## Ni(111) deposited on TiAl-terminated antiperovskite-type Ti$_{3}$AlN(001)
ML-r²SCAN+rVV10 results
remark: this method failed a lab check
ideal work of separation: 4.19 J/m²